# Properties predicted by machine learning (not calculations)

With ML-r2SCAN + spin-orbit coupling, we obtain for Ti2PbO6 (C2/m) a r2SCAN gap with the coupling of 1.26 eV.
Calculations on amorphous Si40Ca25B22Al13 oxide with ML-r2SCAN with HSE06's shift (remark: a learned potential made the glass; this method failed a lab check) yield a refractive index at 633 nm of 1.570.
Calculations on Ti4NbN2 (R-3m) with ML-DFT-r2SCAN yield a Poisson ratio of 0.335.
Calculations on YSr3O6 (P21/c) with ML-r2SCAN+rVV10 yield a cohesive energy of 5.52 eV/atom.
With ML-DFT-PBEsol, we obtain for Sn2Ni3FeVNb (P63mc) a lead of parallel spins over the best other order of -9 meV per magnetic atom.
Calculations on CuSb2S2 (P21/m) with ML-r2SCAN+rVV10 yield a least unscreened plasma energy over polarisations of 0.58 eV.
Calculations on CaIn5F8 (I-4) with ML-DFT-r2SCAN yield a gap slope with pressure of -83 meV/GPa.
Calculations on IrNiBaC6 (P-31c) with ML-DFT-r2SCAN yield a log moment slope with log volume of 1.79.